Estimated by a model fitted to DFT

- fluorite-type PrH2(111) on fluorite-type PtIn2(111): ML-predicted r2SCAN+rVV10 work of separation 1.32 J/m²
- Ca(111)–β-NaFeO2-type LiGaO2(100) interface: ML-predicted r2SCAN+rVV10 (remark: this method failed a lab check: a work of adhesion's change between two substrates) work of separation 2.34 J/m²
- Pm-3m VIr3(100) on Pnma GeSe(001): ML-predicted r2SCAN+rVV10 (remark: this method failed a lab check: work of separation) work of separation 3.01 J/m²
- P6/mmm LaZn5(11-21) on Pbcn Mo2C(010): ML-predicted r2SCAN+rVV10 work of separation 3.49 J/m²
- I4/mcm Co2B(101) on P-3m1 HfTe2(0001): ML-predicted r2SCAN+rVV10 work of separation 0.97 J/m²
- cubic SrTl(111) on Chevrel-phase Mo3Te4(10-11): ML-predicted r2SCAN+rVV10 work of separation 1.47 J/m²
- Fm-3m TaC(100) on P4/mmm FePt(101): ML-predicted r2SCAN+rVV10 work of separation 2.59 J/m²
- fcc Ni(111) on orthorhombic ZrGe2(010): ML-predicted r2SCAN+rVV10 work of separation 3.73 J/m²